Formula  Symmetry  Functional  Energy of the lowest non-ferromagnetic order relative to the ferromagnetic state [meV per magnetic atom]
CoCrCl4H2  R-3m  ML-r2SCAN+U  -3
monoclinic MnBiF<sub>5</sub>  C2/c, No. 15  ML-HSE06  -5
Sc5VSb2  I4/mcm  ML-r²SCAN  -3
AgCl$_{6}$IrNa$_{2}$  P$\bar{3}$1c  ML-r²SCAN  -1